Take the ML-estimated direct gap of GdCo$_3$F$_9$ to be 5.2 electronvolts.